Estimated by a model fitted to DFT

ML-estimated r2SCAN+rVV10 run on cubic Mo3Si(100)/hexagonal CdS(10-10) stack (remark: this method failed a lab check: work of separation) finished: work of separation = 1.9 J/m²
ML-estimated r2SCAN+rVV10 run on TiAl(101) deposited on ScPO4(100) (remark: this method failed a lab check: a work of adhesion's change between two substrates) finished: work of separation = 0.9 J/m²
ML-estimated r2SCAN+rVV10 run on cubic ScS(100)/NaTl-type LiGa(110) stack finished: work of separation = 1 J/m²
ML-estimated r2SCAN+rVV10 run on fcc Al(111)/trigonal Ni2In3(10-10) stack finished: work of separation = 2.4 J/m²
ML-estimated r2SCAN+rVV10 run on tetragonal Cu2CdSnS4(001)/tetragonal BaTiO3(100) stack finished: work of separation = 0.9 J/m²
ML-estimated r2SCAN+rVV10 run on Fm-3m Co(100) on F-43m InP(110) (remark: this method failed a lab check: work of separation) finished: work of separation = 2.5 J/m²
ML-estimated r2SCAN+rVV10 run on cubic AcH2(111)/hexagonal WN(10-10) stack finished: work of separation = 2.3 J/m²
ML-estimated r2SCAN+rVV10 run on rock-salt InTe(100)/cubic ZrO2(111) stack (remark: this method failed a lab check: work of separation) finished: work of separation = 0.4 J/m²
ML-estimated r2SCAN+rVV10 run on orthorhombic PtGe2(010)/rhombohedral RbTbS2(0001) stack (remark: this method failed a lab check: work of separation) finished: work of separation = 0.3 J/m²
ML-estimated r2SCAN+rVV10 run on hexagonal Re(10-10)/rhombohedral CdCN2(01-12) stack (remark: this method failed a lab check: work of separation) finished: work of separation = 1.6 J/m²
ML-estimated r2SCAN+rVV10 run on tetragonal CoSn2(110)/orthorhombic BaCO3(100) stack (remark: this method failed a lab check: work of separation) finished: work of separation = 0.5 J/m²
ML-estimated r2SCAN+rVV10 run on R3m NiS(02-21) on Fm-3m LaSb(100) finished: work of separation = 1.3 J/m²
ML-estimated r2SCAN+rVV10 run on cubic V3Sb(100)/cubic Rb2PbCl6(110) stack (remark: this method failed a lab check: work of separation) finished: work of separation = 1.8 J/m²
ML-estimated r2SCAN+rVV10 run on hexagonal Tc(10-11)/tetragonal ZnGa2Se4(001) stack (remark: this method failed a lab check: work of separation) finished: work of separation = 2.9 J/m²
ML-estimated r2SCAN+rVV10 run on cubic HfB12(111)/orthorhombic ZrGe2(010) stack finished: work of separation = 4.1 J/m²
ML-estimated r2SCAN+rVV10 run on Cmcm SrSn(111) on F-43m ErAuSn(110) (remark: this method failed a lab check: work of separation) finished: work of separation = 1.5 J/m²
ML-estimated r2SCAN+rVV10 run on tetragonal Nb3B2(100)/cubic ScPt3(100) stack finished: work of separation = 4.7 J/m²
ML-estimated r2SCAN+rVV10 run on Al3Sc(111) deposited on Ta2B(101) (remark: this method has passed no lab check, and failed one on pairs that react) finished: work of separation = 3.7 J/m²
ML-estimated r2SCAN+rVV10 run on Pm-3m CoGa(111) on P4/mmm MnPt(001) finished: work of separation = 4.4 J/m²
ML-estimated r2SCAN+rVV10 run on tetragonal Bi2OS2(001)/monoclinic ZrSe3(001) stack finished: work of separation = 0.3 J/m²
ML-estimated r2SCAN+rVV10 run on Al(001) deposited on Ti-terminated Ti3AlC2(0001) (remark: this method has passed no lab check, and failed one on pairs that react) finished: work of separation = 4 J/m²
ML-estimated r2SCAN+rVV10 run on cubic HoTl(100)/cubic MgAg(100) stack finished: work of separation = 2.2 J/m²
ML-estimated r2SCAN+rVV10 run on cubic SrHg(110)/rutile IrO2(100) stack finished: work of separation = 2.9 J/m²
ML-estimated r2SCAN+rVV10 run on cubic Pd3Sn(111)/rock-salt HoAs(100) stack finished: work of separation = 1.7 J/m²
ML-estimated r2SCAN+rVV10 run on Mo(110) deposited on RuO2(110) (remark: this method has passed no lab check, and failed one on pairs that react) finished: work of separation = 4 J/m²
ML-estimated r2SCAN+rVV10 run on rhombohedral MoB2(10-14)/hexagonal Ti5Si3(10-10) stack finished: work of separation = 4 J/m²
ML-estimated r2SCAN+rVV10 run on orthorhombic TiGe2(001)/cubic ScPd3(111) stack finished: work of separation = 3.2 J/m²
ML-estimated r2SCAN+rVV10 run on Fd-3m LuRh2(110) on I4/mmm Ba2ZrO4(110) (remark: this method failed a lab check: work of separation) finished: work of separation = 1.6 J/m²
ML-estimated r2SCAN+rVV10 run on cubic TaN(100)/tetragonal Ta2B(101) stack finished: work of separation = 3.7 J/m²
ML-estimated r2SCAN+rVV10 run on Pm-3m LaZn(111) on Fm-3m Co2MnSi(111) finished: work of separation = 3.4 J/m²
ML-estimated r2SCAN+rVV10 run on Al(001) deposited on Ti-terminated Ti2SnC(0001) (remark: this method has passed no lab check, and failed one on pairs that react) finished: work of separation = 4 J/m²
ML-estimated r2SCAN+rVV10 run on δ-NbN(100)/orthorhombic NbB(001) stack finished: work of separation = 3.5 J/m²